Values estimated by a neural network for possibly hypothetical materials (not first-principles results).

ML-r2SCAN run on Zr3Au3Al intermetallic (Imm2, No. 44) finished: plasma frequency = 3.36 eV
ML-r2SCAN run on VB on CdS(000-1) finished: interface energy = 1.48 J/m²
ML-r2SCAN run on La5MgAg4 (P4/mmm), (211) surface finished: surface energy = 0.87 J/m²
ML-r2SCAN run on copper gallium silicide (Cu2Ga3Si) (R-3m, No. 166), (20-25) surface finished: surface energy = 0.78 J/m²
ML-r2SCAN run on Ba3Y4Pt3SeO16 (P312, No. 149) (remark: without LO-TO splitting) finished: highest zone-center phonon = 697 cm⁻¹
ML-r²SCAN+rVV10 with HSE06 band edges run on Au(111) on Sr2TiO4(001) (K2NiF4 structure) finished: electron barrier = 2.09 eV
ML-r²SCAN+rVV10 run on ML MoTe2 in contact with Fe (100) finished: unrelaxed work of separation = 1.21 J/m²
ML-HSE06 run on HgIn4As4Se (R3m, No. 160), H_i center (remark: further charges may be stable) finished: transition level above valence band (+1/0) = 0.30 eV
ML-r2SCAN run on calcium aluminum titanium oxide (Ca3Al2TiO8) (P2_1, No. 4), at 300 K finished: isotopically pure lattice thermal conductivity = 2.66 W/(m K)
ML-r2SCAN run on CaTaAsO6 (P-31c, No. 163) finished: shear modulus = 58 GPa
ML-r²SCAN+rVV10 run on CeFe3TeAs3Pt3 (P2_1, No. 4) finished: formation energy = -0.46 eV per atom
an ML model of a learned potential run on amorphous Sc68Si32 oxynitride with 12% N finished: density = 3.44 g/cm³
an ML model of a dielectric-dependent hybrid + SOC run on Ba0.5Pb0.5SnO3/SrHfO3 heterostructure, pseudomorphic on BiSc0.75Lu0.25O3(001) (remark: this method failed a lab check) finished: electron barrier from the first layer into the second = 2.81 eV
ML-DD-RSH-CAM run on yttrium silver telluride (YAgTe2) (P-42_1m, No. 113), La_Y center (remark: further charges may be stable) finished: transition level above valence band (+1/0) = 0.01 eV
ML-r2SCAN run on SiO2/HfO2 (amorphous, oxide dipole layer with Zr/Pr = 75/25) (remark: a learned potential made the glass; this method failed a lab check; the HfO2 is largely crystalline) finished: threshold shift = -0.240 V
ML-r²SCAN+rVV10 run on zinc nickel oxide (Zn2Ni3O8) (C2/m, No. 12), (100) surface finished: surface energy = 0.77 J/m²
ML-r²SCAN+rVV10 with HSE06 band edges run on Pb(111) on BeO(11−20) (wurtzite structure) finished: electron barrier = 4.61 eV
ML-r2SCAN run on Y4Au3 intermetallic (R-3m, No. 166), (0001) surface finished: work function = 2.83 eV
ML-HSE06 run on sodium thallium iodide (NaTlI4) (P2_1/c, No. 14), (11-2) surface, from the bulk band edges finished: ionization energy = 6.77 eV
ML-r²SCAN+rVV10 run on C6H13Cl3CoN2 (P2_1, No. 4) finished: electron effective mass = 46 electron masses
ML-r2SCAN run on scandium iridium aluminum germanide (Sc3IrAl3Ge2) (P-62m, No. 189) finished: predicted band gap = 0.00 eV
ML-HSE06 + SOC run on GaAs0.6875P0.3125/AlAs0.6875P0.3125 on In0.125Ga0.875As(001) (remark: this method failed a lab check) finished: electron barrier from the first layer into the second = -0.16 eV
ML-r²SCAN+rVV10 run on CH3O3 (P2_1/c, No. 14) finished: electron effective mass = 4.5 electron masses
ML-r²SCAN+rVV10 with HSE06 band edges run on Zn (0001) on top of LiTaO3 (11−20) (lithium niobate structure) finished: electron barrier = 0.77 eV
ML-HSE06 + SOC run on Si0.875Ge0.125/Ge0.9375Sn0.0625 heterostructure, pseudomorphic on Si0.28125Ge0.71875(001) (remark: this method failed a lab check) finished: hole barrier from the first layer into the second = -0.76 eV
ML-r2SCAN run on crystalline TiWN2/a-SiO2 interface (remark: a learned potential made the glass; this method failed a lab check) finished: effective work function = 3.58 eV
ML-r2SCAN run on magnesium gallium oxide (Mg2Ga2O5) (P2_1, No. 4) finished: formation energy = -2.46 eV per atom
ML-r²SCAN+rVV10 run on glassy La2O3–TiO2–Y2O3 (35.6 mol% La2O3, 51.9 mol% TiO2, 12.6 mol% Y2O3) (remark: a learned potential made the glass) finished: Young's modulus = 94 GPa
ML-r²SCAN with HSE06 band edges run on PdTe on diamond(110) (remark: this method failed a lab check) finished: electron barrier = 3.88 eV
ML-PBEsol run on Sc3TiNbCN3 (I4/m, No. 87) finished: shear modulus = 140 GPa
ML-r²SCAN+rVV10 run on Rb2PI5 (I4mm, No. 107), (001) surface finished: surface energy = 0.17 J/m²
ML-r2SCAN run on Ca2(Hf2O4)Cl2·2H2O (C2/m, No. 12), at 300 K finished: isotopically pure lattice thermal conductivity = 4.2 W/(m K)